Estimates for ideal, clean interfaces

compound; functional; remark; interfacial work of separation [J m-2]
α-W(110) on cubic LaSe(100); ML-estimated r²SCAN+rVV10; -; 1.98
tetragonal TiAl₃(101) on cubic InSb(110); ML-estimated r²SCAN+rVV10; this method failed a lab check: work of separation; 1.79
Im-3m Cr(110) on Fd-3m C(100); ML-estimated r²SCAN+rVV10; this method failed a lab check: work of separation; 5.14
orthorhombic FeAl₆(100) on cubic SrS(100); ML-estimated r²SCAN+rVV10; this method failed a lab check: work of separation; 0.63